Learned estimates of DFT results for real and hypothetical materials:

- copper magnesium oxide Cu2Mg2O3 [I4_1/amd]: ML-r2SCAN static k value 10.2
- TiAl (101) on top of PbF2 (111): ML-r2SCAN+rVV10 with HSE06 band edges φ_Bn 1.94 eV
- rutile RuO2 (100) on top of PuBr3-type DyCl3 (021): ML-r2SCAN+rVV10 (remark: this method failed a lab check) interfacial work of separation 0.60 J/m2
- Ti-Ga-Al compound TiGa3Al [I4mm]: ML-r2SCAN shear modulus of elasticity 63 GPa
- nickel indium tin telluride NiIn2SnTe [I4/mmm]: ML-HSE06 estimated energy band gap 0.00 eV
- amorphous Sn35In30Sc22Al13 oxide: ML-r2SCAN+rVV10 (remark: a learned potential made the glass) Young's modulus 125 GPa
- YIn7P8 [P-3m1], (0001) surface: ML-RPBE RPBE E_ad(OOH) 3.75 eV
- I-42d CuGaS2(110) on Fd-3m TiW(100) [bcc (100)]: ML-r2SCAN+rVV10 (remark: this method failed a lab check) interfacial work of separation 2.83 J/m2